These calculated values have been blurred a little, so none is exact

MgO (Fm-3m), B on the Mg site paired with a Na atom occupying a Mg site by approximate HSE06 => -1/-2 level, VBM-referenced 6.59 eV
β-Ga2O3, 1NN complex of Ge on the Ga sublattice with a single S atom replacing O by approximate HSE06 (remark: Ge_Ga–S_O(+5) may not be converged; the host may rearrange around Ge_Ga–S_O(+5)) => transition level above valence band (+5/+3) 0.23 eV
4H-SiC, boron substituting for silicon next to magnesium substituting for silicon by approximate HSE06 (remark: B_Si–Mg_Si can rearrange into a lower defect) => thermodynamic -2/-3 level above the valence band 1.97 eV
HfSiO4 (I41/amd), first-neighbour pair formed by N on the O sublattice and a single N atom replacing O by approximate HSE06 => ε(0/-2) − E_V 3.4 eV
Hf0.5Zr0.5O2 in hafnia's polar orthorhombic form, with Hf and Zr in alternate (001) planes, V_O-V_Zr complex by approximate HSE06 (remark: the host may rearrange around v_O–v_Zr(0)) => energy of the 0/-2 transition above the valence band top 1.73 eV
HfO2 (Pca21), F on O's site next to Ti on Hf's site by approximate HSE06 => ε(+1/0) above the valence band maximum 3.21 eV
cubic AlAs, C-on-As substitution next to Be occupying one Al site by approximate HSE06 (remark: Be_Al–C_As(0) may not be converged) => thermodynamic charge transition level (0/-1) from the valence band -0.16 eV
bromellite (BeO), complex of fluorine replacing an oxygen atom and a hydrogen interstitial by approximate HSE06 (remark: some electrons of F_O–H_i(-4) may be the host's own; F_O–H_i(-4) may not be converged) => ε(-2/-4) above the valence band maximum 8.9 eV
monoclinic ZrO2 (P21/c), Ge_Zr-Ti_Zr pair by approximate HSE06 (remark: the host may rearrange around Ge_Zr–Ti_Zr(+2)) => thermodynamic +2/+1 level above the valence band 0.53 eV
bixbyite Y2O3, Al on Y's site next to N on O's site by approximate HSE06 => ε(+4/+3) referenced to the valence band edge 1.13 eV
zinc-blende InP, Zn in place of one In atom beside P replacing an In atom by approximate HSE06 => 0/-1 thermodynamic level (from VBM) 1.62 eV
wurtzite AlN (P63mc), Hf_Al-Hf_Al complex by approximate HSE06 => transition level above valence band (+2/+1) 3.64 eV
zircon, ZrSiO4, Al_Si-F_O pair by approximate HSE06 => E(0/-1) − E_VBM 5.83 eV
diamond, nearest-neighbor pair of a vacancy on the carbon site and a missing carbon atom by approximate HSE06 => transition level above valence band (+2/+1) 0.25 eV
hexagonal La2O3, substitutional Ge on the La sublattice next to a H_i interstitial by approximate HSE06 (remark: the host may rearrange around Ge_La–H_i(-2); some electrons of Ge_La–H_i(-3) may be the host's own; the host may rearrange around Ge_La–H_i(-3)) => ε(-2/-3) − E_V 5.03 eV
α-Al2O3, nearest-neighbour pair of N on the O sublattice and the C_O substitutional defect by approximate HSE06 => location of ε(+2/+1) above the valence band edge 3.42 eV
h-BN (P63/mmc), carbon at a boron site by approximate HSE06 => location of ε(+1/0) above the valence band edge 3.27 eV
rhombohedral LaAlO3, N on the O sublattice and one Mg atom in place of a host Al atom side by side by approximate HSE06 => ε(+4/+3) referenced to the valence band edge 0.54 eV
zinc-blende CdTe (F-43m), complex of As at a Te site and a P atom occupying a Te site by approximate HSE06 (remark: a lower state of As_Te–P_Te(+1) may be missing) => +1/-2 level relative to the VBM 0.38 eV
α-quartz SiO2, B on the Si site by approximate HSE06 => ε(0/-1) referenced to the valence band edge 1.94 eV
zinc-blende GaAs, substitutional B on the Ga site and an interstitial H atom side by side by approximate HSE06 => transition level for +1/0 relative to the VBM 0.51 eV
Si2N2O (Cmc21), nitrogen on the oxygen site beside a F_O substitution by approximate HSE06 => ε(+1/0) referenced to the valence band edge 1.44 eV
silicon, silicon vacancy by approximate HSE06 => +2/+1 level relative to the VBM 0.2 eV
cuprite (Cu2O), nearest-neighbor pair of a missing oxygen atom and nitrogen at an oxygen site by approximate HSE06 (remark: at or just beyond a band edge in HSE06) => transition level above valence band (+1/0) 0.21 eV
2H-WSe2 (P63/mmc), nearest-neighbor pair of nitrogen substituting for selenium and nitrogen in place of one selenium atom by approximate HSE06 (remark: N_Se–N_Se(-1) has its parts in two layers; N_Se–N_Se(-2) has its parts in two layers) => position of the -1/-2 level above the VBM 0.82 eV
alpha-CaF2, F vacancy by approximate HSE06 => E(+1/0) − E_VBM 7.67 eV
zinc-blende GaP (F-43m), Cd atom occupying a Ga site paired with Zn replacing a Ga atom by approximate HSE06 => transition level above valence band (-1/-2) 0.79 eV
wurtzite GaN, In on Ga's site next to Li on Ga's site by approximate HSE06 => transition level above valence band (-1/-2) 1.36 eV
bixbyite In2O3, Mo on In's site by approximate HSE06 => transition level for +2/+1 relative to the VBM 2.36 eV
zinc-blende ZnTe, empty Te lattice site and a vacant Te site side by side by approximate HSE06 (remark: v_Te–v_Te can rearrange into a lower defect) => +2/0 charge-state transition energy above the VBM 0.96 eV